Output of a DFT surrogate for real and hypothetical materials.

rhombohedral BaSr<sub>3</sub>Ca<sub>3</sub> (R-3, no. 148) by ML-r2SCAN meta-GGA => shear elastic modulus 6.4 GPa
cubic Pr<sub>4</sub>CuHg (F-43m, no. 216) by ML-r2SCAN+rVV10 => shear elastic modulus 17.5 GPa
tetragonal Sr<sub>3</sub>PdH<sub>4</sub>O (P4/mmm, no. 123) by ML-r2SCAN meta-GGA => shear elastic modulus 31.5 GPa
rhombohedral W<sub>2</sub>Ni<sub>3</sub>Si (R-3m, no. 166) by ML-r2SCAN meta-GGA => shear elastic modulus 166 GPa